Estimated by a model fitted to DFT

According to surrogate HSE06, Mn on Hf's site next to S on O's site in polar orthorhombic HfO2 (remark: shallow levels aren't counted) has a ε(+5/+3) referenced to the valence band edge of 1.22 eV.